Estimates for ideal, clean interfaces

{"formula": "P6₃/mmc ZrNi₃ (0001) on a Pm3̄m LaZn (100) substrate", "xc": "ML-r²SCAN+rVV10", "work of separation [J/m²]": 3.1}
{"formula": "Pm3̄m LaPb₃ (100) on a Fm3̄m LaMg₃ (100) substrate", "xc": "ML-r²SCAN+rVV10", "work of separation [J/m²]": 1.65}
{"formula": "P6̄m2 MoP (101̄0) on a Cmcm VB (010) substrate", "xc": "ML-r²SCAN+rVV10", "work of separation [J/m²]": 4.26}
{"formula": "Fe (110) on a tugarinovite-type MoO₂ (1̄01) substrate", "xc": "ML-r²SCAN+rVV10", "remark": "this method has passed no lab check, and failed one on pairs that react", "work of separation [J/m²]": 2.3}
{"formula": "P6₃/mmc Zr (0001) on a Pa3̄ PtP₂ (110) substrate", "xc": "ML-r²SCAN+rVV10", "remark": "this method failed a lab check: work of separation", "work of separation [J/m²]": 4.14}
{"formula": "Cmcm ZrSi2(001) on P21/m In6S7(001)", "xc": "ML-r²SCAN+rVV10", "remark": "this method failed a lab check: work of separation", "work of separation [J/m²]": 1.24}
{"formula": "R3m NiS (022̄1) on an I4/mmm Pt₂Si (101) substrate", "xc": "ML-r²SCAN+rVV10", "work of separation [J/m²]": 1.71}
{"formula": "Cmcm YGe₃ (001) on a R3c BaB₂O₄ (112̄0) substrate", "xc": "ML-r²SCAN+rVV10", "remark": "this method failed a lab check: work of separation", "work of separation [J/m²]": 0.94}
{"formula": "Pmn2₁ TaIrTe₄ (001) on a Fm3̄m PaN (100) substrate", "xc": "ML-r²SCAN+rVV10", "work of separation [J/m²]": 1.28}
{"formula": "P6₃mc GaN (101̄0) on a Pnma BaCu₂S₂ (100) substrate", "xc": "ML-r²SCAN+rVV10", "work of separation [J/m²]": 1.55}
{"formula": "Cmcm ZrSi(001) on P63/mmc TaS2(0001)", "xc": "ML-r²SCAN+rVV10", "work of separation [J/m²]": 1.62}
{"formula": "R3̄m Ti₅Al₂C₃ (0001) on a Pmmn Cu₃Sn (100) substrate", "xc": "ML-r²SCAN+rVV10", "work of separation [J/m²]": 3.53}